Estimated by a model fitted to DFT

| crystal | symmetry | case | theory | migration barrier [eV] |
|---|---|---|---|---|
| SiC | F-43m | N migration by the interstitial mechanism, 3C, charge -1 | ML-predicted DFT-HSE06 | 2.3 |